Rough figures, taken from calculations and perturbed at random

Within approximate HSE06, the N_O-W_In pair in bixbyite In2O3 is found to have a transition level above valence band (+4/+2) of 0.07 eV. Within approximate HSE06, a nearest-neighbor pair of interstitial H and a B_C substitution in 4H-SiC is found to have a 0/-2 level relative to the VBM of 2.99 eV. Mg substituting for Ti and a vacancy on the O sublattice side by side in rutile TiO2 in P42/mnm was studied in approximate HSE06 (remark: sensitive to the host's soft mode; the host may rearrange around Mg_Ti–v_O(+2)), where its transition level for +2/0 relative to the VBM equals 0.65 eV. Al occupying one Zn site adjacent to the S vacancy in zinc-blende ZnS was studied in approximate HSE06, where its ε(+3/+1) − E_V equals 0.82 eV.